Surrogate-model predictions

* ordered zinc-blende SiGe, diffusion of interstitial I, 1+ charge state: ML-predicted DFT-r2SCAN migration barrier 1.77 eV
* bixbyite Y2O3, diffusion of interstitial Ti, 1+ charge state: ML-predicted DFT-HSE06 migration barrier 2.02 eV
* rock-salt ZrN, vacancy-mediated Cr diffusion on the Zr sublattice: ML-estimated DFT-r2SCAN migration barrier 3.63 eV
* fluorite-type CaF2, diffusion of interstitial S, 2- charge state: ML-estimated DFT-r2SCAN migration barrier 1.12 eV
* rhombohedral LiTaO3, diffusion of interstitial Br, 1+ charge state: ML-DFT-r2SCAN migration barrier 1 eV
* zinc-blende AlAs, diffusion of interstitial S, 2- charge state: ML-predicted DFT-r2SCAN migration barrier 1.32 eV
* zinc-blende ZnSe, vacancy-mediated Si diffusion on the Zn sublattice, 2- charge state: surrogate DFT-HSE06 migration barrier 1.79 eV
* zinc-blende InP, diffusion of interstitial Cr, 2+ charge state: ML-DFT-r2SCAN migration barrier 0.97 eV
* zinc-blende ZnTe, vacancy-mediated Be diffusion on the Zn sublattice, 2- charge state: surrogate DFT-HSE06 migration barrier 1.51 eV
* zinc-blende ZnS, vacancy-mediated Br diffusion on the S sublattice, 3+ charge state: ML-predicted DFT-r2SCAN migration barrier 1.67 eV
* zinc-blende BAs, vacancy-mediated Nb diffusion on the B sublattice, 1- charge state: ML-estimated DFT-r2SCAN migration barrier 3.73 eV
* La2O3 (P-3m1), P migration by the vacancy mechanism, hexagonal, on O's site, paired with a vacancy of O, charge -1: ML-DFT-HSE06 migration barrier 2.88 eV
* monoclinic HfO2, diffusion of interstitial Pd, 1+ charge state: estimated DFT-r2SCAN migration barrier 2.82 eV
* diamond-cubic Ge, vacancy-mediated Re diffusion on the Ge sublattice, 2+ charge state: ML-predicted DFT-r2SCAN migration barrier 1.48 eV
* rhombohedral YOF, diffusion of interstitial Au, 1- charge state: ML-DFT-r2SCAN migration barrier 1.37 eV
* hexagonal BN, diffusion of interstitial Be, neutral charge state: ML-predicted DFT-HSE06 migration barrier 0.42 eV
* monoclinic ZrO2, diffusion of interstitial B, 1- charge state: surrogate DFT-r2SCAN migration barrier 1.78 eV
* rutile GeO2, diffusion of interstitial W, 2+ charge state: ML-estimated DFT-r2SCAN migration barrier 1.99 eV
* rock-salt MgO, diffusion of interstitial S, 2- charge state: ML-estimated DFT-r2SCAN migration barrier 1.89 eV
* NiSi2 (Fm-3m), Pd migration by the vacancy mechanism, fluorite-type, on Si's site, paired with a vacancy of Si: ML-predicted DFT-r2SCAN migration barrier 1.69 eV
* rutile TiO2, diffusion of interstitial Cr, 2+ charge state: ML-DFT-r2SCAN migration barrier 1.45 eV
* hcp Ru, vacancy-mediated Cr diffusion on the Ru sublattice: estimated DFT-r2SCAN migration barrier 2.17 eV
* 4H-SiC, diffusion of interstitial Ru, 1+ charge state: ML-estimated DFT-r2SCAN migration barrier 2.31 eV
* cuprite Cu2O, diffusion of interstitial Sb, 5+ charge state: estimated DFT-r2SCAN migration barrier 1.48 eV
* orthorhombic YF3, diffusion of interstitial Cu, 1+ charge state: ML-predicted DFT-HSE06 migration barrier 1.05 eV
* CdTe (F-43m), F migration by the vacancy mechanism, zinc-blende, on Te's site, paired with a vacancy of Te, charge -1: surrogate DFT-r2SCAN migration barrier 1.76 eV
* bixbyite Sc2O3, diffusion of interstitial Ge, neutral charge state: ML-estimated DFT-HSE06 migration barrier 1.07 eV
* rutile SnO2, diffusion of interstitial Zr, 3+ charge state: ML-estimated DFT-r2SCAN migration barrier 1.21 eV
* tetragonal SnO, diffusion of interstitial As, 3+ charge state: ML-DFT-HSE06 migration barrier 1.16 eV
* θ-Al2O3, vacancy-mediated P diffusion on the O sublattice, 1+ charge state: estimated DFT-r2SCAN migration barrier 2.7 eV
* Si (Fd-3m), C migration by the interstitial mechanism, diamond-cubic, charge -1: ML-predicted DFT-r2SCAN migration barrier 0.47 eV
* zircon-type ZrSiO4, diffusion of interstitial Zn, neutral charge state: estimated DFT-r2SCAN migration barrier 0.33 eV